Formula, Symmetry, Functional, Result
C11H12Cl3N2F2PS, "P-1, #2", ML-r2SCAN with spin–orbit coupling, valence spin splitting coefficient α 0.0000 eV Å
AlBO3, P-62c, ML-r2SCAN with spin–orbit coupling, valence spin splitting 0.00 meV